Throughout this document, values are a machine-learned model's estimates of what the named functional would produce, not calculations or measurements. Some random noise has been added.

The entry for a film of Ni(001) on spinel-type MgGa2O4(001) with Cl at a dose of 8.7e14 cm^-2 at the interface (remark: not checked against measurements) records the ML-r2SCAN relaxed adhesion energy (work per area to split the interface, minimized over which surface keeps the impurity) as 0.1 J/m2.
The ML-r2SCAN+rVV10 data give the relaxed separation energy per unit area for Ir(111) on Ru-ended caesium chloride-type RuSi(111) with 0.57 ML of N between them (remark: this method has passed no lab check, and failed one on pairs that react) as 2.76 J/m².
Note on a layer of Al3Sc(111) on a substrate of TaSi2(0001) (C40 structure) with 10.2 atoms/nm² of Cl sandwiched between them (remark: this method has passed no lab check, and failed one on pairs that react): relaxed adhesion energy (work per area to split the interface, minimized over which surface keeps the impurity) with ML-r2SCAN+rVV10 is about 1.1 J/m².
The value we adopt for the ML-r2SCAN+rVV10 impurity-modified work of separation of the Nb(110)/orthorhombic perovskite-type LaScO3(010) interface with F at a coverage of 1/3 ML (remark: this method failed a lab check: a work of adhesion's change between two substrates) is 2.4 J/m2.
For the Ta(110)/ZrO2(101) (tetragonal zirconia structure) interface with 13.2 C atoms per square nanometre (remark: not checked against measurements), the ML-r2SCAN interfacial work of separation is 0.4 J/m².
